# Values estimated by a neural network for known or invented materials (not first-principles results)

- GaSb(P<sub>2</sub>O<sub>7</sub>)<sub>2</sub> in Pna2<sub>1</sub>, no. 33, Ga_Sb + Sb_Ga antisite pair, charge: 0: ML-DFT (r2SCAN) formation energy of a close antisite pair 1.24 eV
- Co<sub>21</sub>Ga<sub>2</sub>B<sub>6</sub> in P-1, no. 2, Co_Ga + Ga_Co antisite pair, charge: 0: ML-DFT (r2SCAN) formation energy of a close antisite pair 0.05 eV